Task: estimate the ML-r2SCAN+rVV10 result for ZrAsBr in R-3m (at 300 K).
Answer: heat capacity at constant volume (C_v) 1.51 MJ/(m³ K)

Q: What does ML-r²SCAN give for La₂O₂CN₂ in No. 164 (T/K = 300)?
A: The heat capacity at constant volume (C_v) is 1.88 MJ/(m³ K).